Estimated by a model fitted to DFT

| Formula | Theory | Remark | Ideal work of separation [J m⁻²] |
|---|---|---|---|
| Pm-3m Cu3Au(100) on Pnma SrZrO3(101) | ML-predicted r2SCAN+rVV10 | this method failed a lab check: work of separation | 1.5 |
| P-3m1 CaMg2As2(10-11) on I-42d CuInS2(101) | ML-predicted r2SCAN+rVV10 | - | 0.7 |
| cubic Ti3AlN(100) on an orthorhombic Sb2Se3(101) substrate | ML-predicted r2SCAN+rVV10 | this method failed a lab check: work of separation | 1.6 |
| tetragonal Nb5Si3(100) on a cubic HfB12(100) substrate | ML-predicted r2SCAN+rVV10 | - | 5 |
| tetragonal WSi2(110) on a cubic TbMg(111) substrate | ML-predicted r2SCAN+rVV10 | - | 2.8 |
| tetragonal BaTe2(100) on a rhombohedral GeSb2Te4(0001) substrate | ML-predicted r2SCAN+rVV10 | - | 0.4 |
| monoclinic TiO(201) on a cubic Au(110) substrate | ML-predicted r2SCAN+rVV10 | - | 2.8 |
| Pm-3m TbHg(100) on I4/mmm Ba2ZrO4(001) | ML-predicted r2SCAN+rVV10 | this method failed a lab check: work of separation | 1.3 |
| orthorhombic PdGe(011) on a cubic Al(111) substrate | ML-predicted r2SCAN+rVV10 | - | 1.8 |
| tetragonal ZnF2(101) on a rhombohedral Cs2O(0001) substrate | ML-predicted r2SCAN+rVV10 | - | 0.5 |
| hexagonal Hf(10-11) on a cubic NiMnSb(110) substrate | ML-predicted r2SCAN+rVV10 | - | 3.3 |
| P42/mnm ZnF2(110) on Fm-3m Ar(111) | ML-predicted r2SCAN+rVV10 | - | 0.2 |
| AgMg(110) bonded to α-cristobalite-structured SiO2(001) | ML-predicted r2SCAN+rVV10 | this method failed a lab check: a work of adhesion's change between two substrates | 1.9 |
| F-43m GaAs(110) on Pnma LaRhO3(001) | ML-predicted r2SCAN+rVV10 | - | 1.8 |
| orthorhombic SrGa2Te4(010) on a trigonal CaIr2P2(0001) substrate | ML-predicted r2SCAN+rVV10 | - | 1.1 |
| orthorhombic Ba2ZnBi2(010) on a rhombohedral TeO3(01-12) substrate | ML-predicted r2SCAN+rVV10 | - | 2.7 |
| hexagonal LaZn5(11-21) on a monoclinic InNbO4(010) substrate | ML-predicted r2SCAN+rVV10 | this method failed a lab check: work of separation | 1.8 |
| W(110) (Im-3m) on a rhombohedral KLaS2(10-14) substrate | ML-predicted r2SCAN+rVV10 | this method failed a lab check: work of separation | 1.2 |
| cubic TmN(100) on a trigonal BaZnO2(01-12) substrate | ML-predicted r2SCAN+rVV10 | - | 1 |
| orthorhombic Ti3B4(001) on an orthorhombic Cu3Al(100) substrate | ML-predicted r2SCAN+rVV10 | - | 3 |
| cubic AcH2(111) on a trigonal GeO2(10-10) substrate | ML-predicted r2SCAN+rVV10 | this method failed a lab check: work of separation | 3.6 |
| P-3m1 CaMg2Bi2(0001) on P42/mnm CoF2(101) | ML-predicted r2SCAN+rVV10 | - | 0.9 |
| rhombohedral Bi2Te2S(0001) on a cubic PbS(111) substrate | ML-predicted r2SCAN+rVV10 | - | 0.3 |
| orthorhombic PtGe(001) on a tetragonal MoB(001) substrate | ML-predicted r2SCAN+rVV10 | - | 2.6 |
| I-42d CuAlTe2(110) on P-3m1 BaMg2P2(0001) | ML-predicted r2SCAN+rVV10 | - | 0.6 |
| trigonal Ge2Sb2Te5(0001) on a cubic CdS(111)A substrate | ML-predicted r2SCAN+rVV10 | - | 0.3 |
| hexagonal Ti2AlN(0001) on a cubic K(111) substrate | ML-predicted r2SCAN+rVV10 | - | 1.1 |
| trigonal GeO2(10-11) on a hexagonal BaNiO3(11-20) substrate | ML-predicted r2SCAN+rVV10 | - | 1.5 |
| cubic Cu(111) on a cubic ThP(100) substrate | ML-predicted r2SCAN+rVV10 | - | 2.1 |
| tetragonal HfO2(001) on a rhombohedral NaN3(01-12) substrate | ML-predicted r2SCAN+rVV10 | - | 0.7 |
| Im-3m Li(111) on Pmmn Cu3Al(001) | ML-predicted r2SCAN+rVV10 | - | 2 |
| orthorhombic ZrGe2(021) on a cubic Co2FeSi(110) substrate | ML-predicted r2SCAN+rVV10 | - | 2.9 |